Machine-learning estimates, not calculations

Crystal; Symmetry; System; Method; Remark; Result
monoclinic HfO2; -; Y substituting for Hf paired with interstitial Li; estimated HSE06; shallow levels aren't counted; transition level below conduction band (0/-1) 0.11 eV
cuprite Cu2O; -; La at a site normally held by Cu directly beside the Sc-on-Cu substitution; surrogate HSE06; -; neutral binding energy 0.04 eV
GeO2; P3121; migration of interstitial iodine, α-quartz, charge -1; surrogate r2SCAN; -; kinetic barrier to long-range diffusion 0.35 eV
HfSiO4; I41/amd; S_O-Zr_Si complex; ML-predicted HSE06; -; complex binding energy, S_O(+4) + Zr_Si(0) → S_O–Zr_Si(+4) 1.53 eV
HfZrO4; Pc; interstitially diffusing Y with charge +1, ordered ferroelectric; surrogate r2SCAN; -; hopping barrier for long-range diffusion 1.94 eV
zinc-blende SiGe; -; C_Ge-Mg_Si complex, an ordered alloy; surrogate HSE06; -; binding energy evaluated at mid-gap 0.81 eV
Si3N4; P63/m; Te migration by the interstitial mechanism, β-phase, charge 0; ML-estimated r2SCAN; -; migration barrier 0.16 eV
diamond cubic Si; Fd-3m; substitutional Ag on the Si sublattice next to Ge substituting for Si; ML-HSE06; -; binding energy (positive if they attract) (between neutral defects) 0.11 eV
zinc-blende ZnSe; -; complex of Ge replacing a Zn atom and a Ti atom occupying a Zn site; surrogate HSE06; shallow levels aren't counted; ε(+3/+2) referenced to the valence band edge 0.86 eV
monoclinic ZrO2; -; Ga on Zr's site next to P on O's site; estimated HSE06; -; complex binding energy, Ga_Zr(-1) + P_O(+7) → Ga_Zr–P_O(+6) 2.92 eV
β-Ga2O3; -; Zn_Ga-C_i pair; ML-estimated HSE06; -; binding energy of the pair in charge state 0 0.71 eV
MgO; -; B_i with charge +1, rock-salt; ML-r2SCAN; -; kinetic barrier to long-range diffusion 1.68 eV
θ-Al2O3; -; Cu on Al's site next to Zn on Al's site; ML-predicted HSE06; -; binding energy evaluated at mid-gap -0.32 eV
GaAs; -; interstitial Fe atoms in charge state +3, zinc-blende; estimated r2SCAN; -; long-range migration barrier 0.83 eV
low quartz (SiO2); -; B on Si's site next to Fe on Si's site; ML-predicted HSE06; -; pair binding energy (B_Si(0) + Fe_Si(0) → B_Si–Fe_Si(0)) 1.06 eV
InGaZnO4; P2/m; Co interstitial next to one Si atom in place of a host In atom, an ordered alloy; surrogate HSE06; -; binding energy (positive if they attract) (Si_In(+1) + Co_i(+2) → Si_In–Co_i(+3)) -0.26 eV